ML estimates:

crystal; space group; system; method; surface energy per unit area [J m-2]
YInAs2 (yttrium indium arsenide); P3m1, trigonal; (10-10) slab; ML-r²SCAN; 0.65
Na4Hf5O12; P-3m1; (0001) surface; ML-r2SCAN+rVV10; 0.68
Zn4SbAsI2; P2_1/m, monoclinic; (100) slab; ML-r2SCAN+rVV10; 0.33
Yb3PbN; Pm-3m; (110) surface; ML-r²SCAN; 1.18